These calculated values have been blurred a little, so none is exact.

For the binding energy (positive = bound) for Fermi level at the valence band maximum for a C self-interstitial complexed with Al on a lattice site in cubic diamond (carbon) (remark: Al_C–C_i(+3) has rearranged away from the named sites; Al_C–C_i(+3) may not be converged), the approximate DFT-HSE06 value is about 4.51 eV.
The predicted binding energy (positive = bound) for Fermi level at the host's own trapped hole's level for the F interstitial complexed with Hf-site Ba in monoclinic hafnia (remark: Ba_Hf–F_i can rearrange into a lower defect; the host may rearrange around Ba_Hf(+1); a lower state of Ba_Hf(+1) may be missing; F_i(+1) can rearrange into a lower defect; F_i can rearrange into a lower defect), using approximate DFT-HSE06, is about 0.43 eV.
For the binding energy (positive = bound) for (Sn_In-v_Ga)^2- from Sn_In^+ + v_Ga^3- for a Ga vacancy defect complexed with In-site Sn in CuAu-type In0.5Ga0.5As (an ordered alloy) (remark: Sn_In–v_Ga can rearrange into a lower defect; v_Ga can rearrange into a lower defect), the approximate DFT-HSE06 value is about 0.78 eV.
The short answer is that the approximate DFT-r2SCAN binding energy (positive = bound) for (Sn_In-v_In)^- from Sn_In^+ + v_In^2- for an In vacancy defect complexed with In-site Sn in CuAu-I ordered In0.5Ga0.5As (P-4m2, an ordered alloy) (remark: Sn_In–v_In can rearrange into a lower defect; v_In can rearrange into a lower defect) is about 0.8 eV.
For Se-site P complexed with W-site Nb in 2H-tungsten diselenide, we find the approximate DFT-HSE06 binding energy (positive = bound) for Fermi level at the valence band maximum to be about -0.26 eV.
The approximate DFT-HSE06 value of the binding energy (positive = bound) for (O_i-O_i)^0 from O_i^0 + O_i^0 for an O self-interstitial complexed with an O self-interstitial in monoclinic hafnia (remark: O_i–O_i(0) is lower with its parts further apart) is about -0.1 eV.
The table lists the approximate DFT-HSE06 binding energy (positive = bound) for Fermi level in the middle of the gap for a N vacancy defect complexed with B-site C in hexagonal boron nitride (remark: C_B–v_N can rearrange into a lower defect) as 0.7 eV.
In approximate DFT-HSE06, the binding energy (positive = bound) for (H_i-N_i)^2- from H_i^+ + N_i^3- associated with the N interstitial complexed with the H interstitial in monoclinic hafnia (P21/c) (remark: H_i–N_i(-2) can rearrange into a lower defect; the host may rearrange around H_i–N_i(-2); H_i–N_i can rearrange into a lower defect; N_i(-3) can rearrange into a lower defect; the host may rearrange around N_i(-3); N_i can rearrange into a lower defect) is 1.81 eV.
Approximate PBE0 puts the binding energy (positive = bound) for (Sn_Ga-Sn_In)^2+ from Sn_Ga^+ + Sn_In^+ for In-site Sn complexed with Ga-site Sn in monoclinic IGZO (InGaZnO4) (P2/m, an ordered alloy) at about -0.74 eV.
Applied to Hf on Si's site next to Sn on Si's site in alpha-quartz SiO2 (P3221) (remark: the host may rearrange around Hf_Si–Sn_Si(-1)), approximate PBE0 gives the binding energy (positive = bound) for (Hf_Si-Sn_Si)^- from Hf_Si^0 + Sn_Si^- as 0.42 eV.
Estimated binding energy (positive = bound) for Fermi level at the host's own trapped hole's level for In-site Ge complexed with In-site Ga in bixbyite indium(III) oxide (approximate DFT-HSE06): about 0.1 eV.
